Surrogate-model predictions

Formula  Symmetry  Case  Functional  Migration barrier [eV]
rock-salt TiN  -  vacancy-assisted diffusion of substitutional Co on N sites  ML-DFT (r2SCAN)  3.54
GeO2  P42/mnm  Te migration by the vacancy mechanism, rutile, on O's site, paired with a vacancy of O, charge 0  ML-estimated hybrid DFT (HSE06)  3.94
polar orthorhombic HfO2  -  P interstitial migration, q = +3  surrogate hybrid DFT (HSE06)  1.52
rhombohedral LiTaO3  -  W interstitial migration, q = +2  surrogate DFT (r2SCAN)  2.16
SiGe  F-43m  Mn migration by the interstitial mechanism, ordered zinc-blende, charge -1  surrogate DFT (r2SCAN)  0.73
Ge  Fd-3m  vanadium migration by the interstitial mechanism, diamond-cubic, charge +3  ML-hybrid DFT (HSE06)  0.99
zinc-blende BAs  -  vacancy-assisted diffusion of substitutional Ti on B sites, q = 0  ML-hybrid DFT (HSE06)  4.17
zinc-blende GaAs  -  Pd interstitial migration, q = 0  ML-DFT (r2SCAN)  0.35
Cu2O  Pn-3m  S migration by the interstitial mechanism, cuprite, charge 0  ML-predicted DFT (r2SCAN)  0.51
LaAlO3  R-3c  Si migration by the interstitial mechanism, rhombohedral, charge 0  ML-DFT (r2SCAN)  1.43
InP  F-43m  Ge migration by the interstitial mechanism, zinc-blende, charge +4  ML-DFT (r2SCAN)  1.9
zinc-blende GaP  -  vanadium interstitial migration, q = +1  ML-predicted DFT (r2SCAN)  1.06
hexagonal BN  -  Ru interstitial migration, q = +1  ML-predicted DFT (r2SCAN)  0.56
GaN  P63mc  Ag migration by the interstitial mechanism, wurtzite, charge +1  ML-DFT (r2SCAN)  0.8
wurtzite ZnO  -  Re interstitial migration, q = +3  ML-DFT (r2SCAN)  1.38
3C-SiC  -  vacancy-assisted diffusion of substitutional As on C sites, q = 0  ML-predicted DFT (r2SCAN)  5.02
θ-Al2O3  -  vacancy-assisted diffusion of substitutional Ba on Al sites, q = -4  ML-estimated DFT (r2SCAN)  2.99
AlAs  F-43m  P migration by the interstitial mechanism, zinc-blende, charge +1  surrogate DFT (r2SCAN)  0.86
fluorite-type CaF2  -  Au interstitial migration, q = -1  estimated DFT (r2SCAN)  1.12
zinc-blende ZnTe  -  Mn interstitial migration, q = +3  ML-predicted hybrid DFT (HSE06)  0.89
rock-salt MgO  -  Pt interstitial migration, q = +1  surrogate DFT (r2SCAN)  0.76
bixbyite Sc2O3  -  Sb interstitial migration, q = +1  estimated DFT (r2SCAN)  1.39
InGaAs2  P-4m2  Hf migration by the interstitial mechanism, ordered zinc-blende, charge +2  estimated DFT (r2SCAN)  1.29
hexagonal La2O3  -  vacancy-assisted diffusion of substitutional Cd on La sites, q = -4  ML-predicted hybrid DFT (HSE06)  1.4